Machine-learning estimates, not calculations

compound & method & remark & work of separation [J/m²] \\
\hline
CoAl(100) covered by HoTe(100) & surrogate r²SCAN+rVV10 & - & 2.95 \\
Ta2Te3(20-1) covered by Sr(0001) & surrogate r²SCAN+rVV10 & - & 1.35 \\
AgLaOS(001) covered by HoTl(100) & surrogate r²SCAN+rVV10 & this method failed a lab check: work of separation & 2.7 \\
ScAuSn(100) covered by TiAl(110) & surrogate r²SCAN+rVV10 & this method failed a lab check: work of separation & 2.45 \\
Ir3Si(001) covered by Nb3Te4(10-10) & surrogate r²SCAN+rVV10 & - & 2.35 \\
LiC(101) covered by NbP(103) & surrogate r²SCAN+rVV10 & this method failed a lab check: work of separation & 0.78 \\
Im-3m Li(100) on P42/mnm SnO2(100) & surrogate r²SCAN+rVV10 & this method failed a lab check: work of separation & 2.51 \\
Ag2ZnSnS4(001) covered by CuScO2(11-20) & surrogate r²SCAN+rVV10 & - & 0.79 \\
NiGe(011) covered by Pt2Te3(0001) & surrogate r²SCAN+rVV10 & - & 0.77 \\
PbS(100) covered by NdSe(100) & surrogate r²SCAN+rVV10 & this method failed a lab check: work of separation & 1.08 \\
Au(111) deposited on BiOCl(001) (matlockite structure) & surrogate r²SCAN+rVV10 & this method failed a lab check: a work of adhesion's change between two substrates & 0.42 \\
Ba2Nb5O9(001) covered by AlB2-type YSi2(11-20) & surrogate r²SCAN+rVV10 & - & 1.22 \\
P42/nmc HfO2(001) on I4/mmm XeF2(101) & surrogate r²SCAN+rVV10 & - & 0.52 \\
Pnma Ir2Si(010) on P63/mmc Mg(10-10) & surrogate r²SCAN+rVV10 & - & 3.11 \\
Li2CN2(101) covered by trigonal SiO2(10-10) & surrogate r²SCAN+rVV10 & - & 1.9 \\
PbTe(100) covered by Mn2Au(001) & surrogate r²SCAN+rVV10 & this method failed a lab check: work of separation & 1.74 \\
cubic PbTiO3(100) covered by Pd3Te2(010) & surrogate r²SCAN+rVV10 & this method failed a lab check: work of separation & 1.02 \\
Pm-3n Mo3Ge(110) on Fd-3m C(110) & surrogate r²SCAN+rVV10 & this method failed a lab check: work of separation & 4.99 \\
Pd(111) covered by ScS(100) & surrogate r²SCAN+rVV10 & - & 3.09 \\
TaSb2(10-1) covered by Li(110) & surrogate r²SCAN+rVV10 & - & 1.83 \\
KInTe2(100) covered by Zr5Al3C(0001) & surrogate r²SCAN+rVV10 & this method failed a lab check: work of separation & 1.43 \\
ZrH2(112) covered by Ta2Ni(110) & surrogate r²SCAN+rVV10 & - & 3.37 \\
Ti6O(0001) covered by Cr2AlC(0001) & surrogate r²SCAN+rVV10 & - & 5.35 \\
P4/mmm CoPt(001) on Pm-3m VIr3(100) & surrogate r²SCAN+rVV10 & - & 6.94 \\